Surrogate-model predictions

When CdGeAs2(110) [I-42d] grown on TlBiS2(10-14) [R-3m] is calculated with surrogate r2SCAN+rVV10, the W_sep is 0.65 J m-2.
When SrF2(111) [Fm-3m] grown on Dy2O2Te(102) [I4/mmm] is calculated with surrogate r2SCAN+rVV10, the W_sep is 0.74 J m-2.